{"compound": "Ca3Cu4", "space_group": "No. 63", "method": "ML-r²SCAN", "bulk modulus [GPa]": 47.3}